| formula | functional | free energy of grain boundary segregation [eV] |
|---|---|---|
| Sc-doped Ru at 550 K | ML-r²SCAN | -0.57 |
| Rh-doped Ni at 400 K | ML-r²SCAN | -0.27 |
| Sn-doped Cu at 400 K | ML-r²SCAN | -0.63 |
| Tl-doped Ag at 850 K | ML-r²SCAN | -0.23 |
| Be-doped Au at 650 K | ML-r²SCAN | -0.52 |
| Cd-doped Cu at 650 K | ML-r²SCAN | -0.50 |
| N-doped Pt at 400 K | ML-r²SCAN | -0.45 |
| I in hcp Co at 550 K | ML-r²SCAN | -1.16 |
| S-doped Cu at 500 K | ML-r²SCAN | -1.00 |
| Se-doped Ni at 450 K | ML-r²SCAN | -0.94 |
| H-doped Ni at 750 K | ML-r²SCAN | -0.27 |
| N-doped Ta at 500 K | ML-r²SCAN | -1.33 |